# Surrogate-model predictions for materials that may not exist (not first-principles results)

Within ML-r2SCAN+rVV10, triclinic H10W3C3N9O9 (P-1, no. 2) is found to have a hole effective mass of 8 m_e.
Within ML-r2SCAN+rVV10, Mg21AlSb7P8 (C2/m) is found to have a hole effective mass of 0.6 m_e.